ML-r²SCAN predicts that amorphous SiO2/HfO2 with an oxide layer of 50% Nb and 50% W (remark: a learned potential made the glass; this method failed a lab check; the HfO2 is largely crystalline) has a threshold voltage shift of -0.215 V.

ML-r²SCAN gives amorphous SiO2/HfO2 with an oxide layer of 50% Al and 50% Ge (remark: a learned potential made the glass; this method failed a lab check; the HfO2 is largely crystalline) a threshold voltage shift of 0.121 V.